Machine-learning estimates, not calculations

1. I4/mmm WSi2(001) on Pm-3m YZn(100): estimated r2SCAN+rVV10 work of separation W_sep 3.84 J/m²
2. C2/m CuAl(001) on R-3m PtTe(0001): estimated r2SCAN+rVV10 work of separation W_sep 1.31 J/m²